Estimates, from a fitted model

compound | ML-estimated Debye temperature Θ_D [K]
EuCo2Si9 = 505
Bi2Au = 140
Ag4Ga3 = 232
hexagonal BaGeSi [P63/mmc, #194] = 284
monoclinic Sm3RbS5 [P21/c, #14] = 243
monoclinic Rb5SnN3 [P21/c, #14] = 174
TbB2Ir2C = 332
V2LaS = 319
InTe3 = 146
orthorhombic Sn2N [Fddd, #70] = 235
Sr2HI2Br = 170
Tb3H12Ru4 = 401
PtIn1.41O0.59 = 203
BaTePt = 179
Ti3Al0.75Ga0.25 = 470
Ba2FeIrO6 = 356
YMg2Mn9 = 382
BaZnAs2Pd2 = 248
RuAl3 = 485
CaZrTiNbV = 251
Si0.58Ge0.42 [Fd-3m] = 490
Rb2PdSe2 = 177
Ba2ZnTe0.19W0.81O6 = 346
Ce7P12Rh17 = 333